Surrogate-model predictions

- monoclinic HfO2, N occupying one O site in the first coordination shell of a single Re atom replacing Hf: ML-HSE06 (remark: shallow levels aren't counted) ε(0/-1) above the valence band maximum 4.22 eV
- Hf0.5Zr0.5O2 in hafnia's polar orthorhombic form, with Hf and Zr in alternate (001) planes, nearest-neighbour configuration of a single Al atom replacing Hf and Sr occupying one Hf site: ML-HSE06 (remark: shallow levels aren't counted) E(0/-1) − E_VBM 1.03 eV
- monoclinic ZrO2, substitutional W on the Zr site and one Se atom in place of a host O atom on neighbouring sites: ML-predicted HSE06 (remark: shallow levels aren't counted) thermodynamic charge transition level (+1/0) from the valence band 3.46 eV
- wurtzite AlN (P63mc), P at an Al site beside Ga on the N site: ML-HSE06 (remark: shallow levels aren't counted) +1/0 ionization level above the VBM 3.31 eV